These notes report only estimates from a machine-learned model of what the named methods would give, not calculations or measurements. Some random noise has been added.

The short answer is that the surrogate HSE06 binding energy (neutral defects, isolated defects minus complex) for a Sc dopant on a Ge site neighboring interstitial Fe in zinc-blende Si0.5Ge0.5 (long-range-ordered alloy) is about 2.1 eV.
Going by surrogate r2SCAN, the dopant segregation energy for interstitial iron sitting between the a-La0.8Si0.2O1.6 film and the Si(100) surface (remark: an idealized interface; a learned potential made the glass) should be about -0.3 eV.
System: interstitial fluorine at the K (bcc)/Si(111) interface (remark: an idealized interface); functional: surrogate r2SCAN; segregation energy (dopant energy at the best interface site minus that inside the semiconductor): -3.8 eV.
Applied to magnesium on a host lattice site at an interface site in the Mo3Ge/Si(110) stack (remark: an idealized interface), surrogate r2SCAN gives the segregation energy (energy change on moving the dopant from inside the semiconductor to its most stable interface site) as -2.38 eV.
Within surrogate HSE06, the binding energy E$_{b}$ (energy cost of separating the pair) for neutral pair from neutral constituents for the carbon-oxygen pair (C$_{Se}$–O$_{Se}$) in zinc-blende ZnSe comes to about 0.24 eV.
For reference, the surrogate HSE06 complex binding energy (> 0 is attractive) for neutral pair from neutral constituents for the S_i-Ta_i complex in C-type yttrium oxide is 5.3 eV.
For the interface segregation energy (lowest-energy interface site minus semiconductor bulk site) for nitrogen occupying one Si site at the interface that Si(110) forms with Zr5Te4 (remark: an idealized interface), the surrogate r2SCAN value is -3.6 eV.
Going by surrogate r2SCAN, the solute segregation energy (energy with the dopant at its preferred interface site less that with it in the semiconductor) for one zinc atom in place of a host Ge atom in the interfacial region of NiSi/Ge(100) (remark: an idealized interface) should be -1.07 eV.
For an interstitial carbon atom at the SiGe(100) face beneath a layer of NiSi2 (remark: an idealized interface), the surrogate r2SCAN segregation energy (negative when the best interface site is more stable than a site inside the semiconductor) is about -1.5 eV.
For a system consisting of an interface holding 11.5 atoms of carbon per square nanometre between W(110) and HfO2(-111) (baddeleyite type) (remark: not checked against measurements), the surrogate r2SCAN relaxed separation energy per unit area is 0.8 J m⁻².
